# Predictions of a model fitted to DFT for possibly hypothetical materials

Task: estimate the ML-r2SCAN+rVV10 with HSE06 band edges result for bismuth trifluoride (010) contacted by gold (111) (remark: this method failed a lab check).
Answer: electron barrier 1.67 eV

Q: What does ML-r2SCAN meta-GGA give for the TiNi2Ga–AlGaN2 (0001) interface?
A: The interface energy is 1.25 J/m².

Q: What does ML-r2SCAN with HSE06 band edges give for the tantalum hemicarbide–InAlP2 (001) interface (remark: this method failed a lab check)?
A: The electron barrier is 0.94 eV.

Q: What does ML-r2SCAN meta-GGA give for the (11-20) surface plane of WNi2 (space group No. 194)?
A: The work function is 4.70 eV.

Task: estimate the ML-r2SCAN+rVV10 result for silver subfluoride (10-10)/rhombohedral indium monoselenide (0001) (remark: this method failed a lab check).
Answer: work of separation 0.54 J/m²

Task: estimate the ML-r2SCAN meta-GGA result for Y2Mg4Co3Ru9 (space group No. 38).
Answer: formation energy -0.04 eV/atom

Q: What does ML-r2SCAN meta-GGA give for Nb2WMo6 (space group No. 12)?
A: The phonon-limited resistivity at 300 K is 6.0 μΩ cm.

Q: What does ML-r2SCAN meta-GGA give for SmHg (space group No. 123)?
A: The plasma frequency is 4.63 eV.

Task: estimate the ML-r2SCAN meta-GGA result for the vanadium aluminum carbide–Cd2SeTe (001) interface.
Answer: interface energy 0.40 J/m²

Q: What does ML-HSE06 hybrid DFT give for the (101) surface plane of PtS2 (space group No. 137) (from the bulk band edges)?
A: The ionization energy is 6.38 eV.

Q: What does ML-r2SCAN meta-GGA give for Ca7CdNb16O32 (space group Cm) (at 300 K)?
A: The isotopically pure lattice thermal conductivity is 8.8 W/(m K).

Q: What does ML-r2SCAN meta-GGA give for CdSc4Hf(AsO4)6 (space group No. 44) (remark: without LO-TO splitting)?
A: The highest zone-center phonon frequency is 940 cm-1.

Q: What does ML-r2SCAN meta-GGA give for a single yttrium impurity atom in Zr (space group No. 194)?
A: The heat of solution from its element is 0.35 eV.

Q: What does ML-r2SCAN+rVV10 give for the (011) surface of YSb2 (space group P21/m)?
A: The work function is 4.52 eV.

Task: estimate the ML-r2SCAN+rVV10 with HSE06 band edges result for platinum ditelluride/monolayer germanium monosulfide (remark: this method failed a lab check).
Answer: electron barrier 1.18 eV

Q: What does ML-r2SCAN meta-GGA give for a crystalline MoVC2 gate electrode on amorphous alumina (remark: a learned potential made the glass)?
A: The unrelaxed work of separation is 0.82 J/m².

Q: What does ML-r2SCAN+rVV10 give for ZrTiGaAsCO10 (space group No. 10)?
A: The mean electron effective mass is 3.7 m_e.

Task: estimate the ML-HSE06 hybrid DFT result for Ca4Hg3H14 (space group No. 189).
Answer: electronic permittivity 4.76

Task: estimate the ML-r2SCAN+D4 result for the (001) surface plane of La4AsO4I (space group No. 2).
Answer: surface energy 0.57 J/m2

Q: What does ML-r2SCAN meta-GGA give for glassy Se0.35Hf0.34Si0.31 (remark: a learned potential made the glass)?
A: The static dielectric constant is 16.6.

Q: What does ML-r2SCAN+rVV10 give for Si and Sr on each other's sites in Sr3Si5S12 (space group Ia-3d) (charge: 0)?
A: The energy to exchange two nearby atoms is 3.27 eV.

Q: What does ML-r2SCAN+rVV10 give for an aluminum (111)/ζ-Fe2N-type divanadium carbide (111) stack (remark: this method failed a lab check)?
A: The work of separation is 3.15 J/m².

Q: What does ML-r2SCAN+rVV10 give for Ir(111) on C-ended Ti3AlC(111) (antiperovskite structure) (remark: this method failed a lab check)?
A: The work of separation is 5.46 J/m².

Task: estimate the ML model of the study of adsorption in HSE06+D4 (starting from r2SCAN's structures) result for the (131) surface of HfCuB4 (space group Cmmm).
Answer: adsorption energy of H by HSE06+D4 -1.01 eV